1. Sn3AgSc2 (space group P4/mmm): ML-r2SCAN lowest bare plasma energy over all polarisations 3.49 eV
2. AuGeTcS3 (space group Cmcm): ML-r2SCAN volume per atom 19.0 Å3/atom